{"compound": "non-crystalline Ge–As–Se–S (24 at.% Ge, 14 at.% As, 52 at.% Se and 10 at.% S)", "method": "ML-r2SCAN+rVV10", "remark": "a learned potential made the glass", "density [g/cm3]": 4.05}
{"compound": "C3H5ZnN4S", "space_group": "#14", "method": "ML-r2SCAN+rVV10", "hole effective mass m_h* [m_e]": 7.7}